Rough figures, taken from calculations and perturbed at random

approximate HSE06 predicts that the 1NN complex of the Fe_Ga substitutional defect with In at a site normally held by Ga in monoclinic Ga2O3 has a binding energy of the pair in charge state +1 of 0.17 eV.
approximate HSE06 predicts that Y substituting for Hf in the first coordination shell of one Sr atom in place of a host Hf atom in HfO2 in Pca21 has a neutral binding energy of 0.72 eV.
approximate HSE06 gives Sr occupying one Zr site directly beside C at a site normally held by O in monoclinic ZrO2 in P21/c (remark: the host may rearrange around C_O(+4)) a binding energy (positive if they attract) (C_O(+4) + Sr_Zr(-2) → C_O–Sr_Zr(+2)) of 2.29 eV.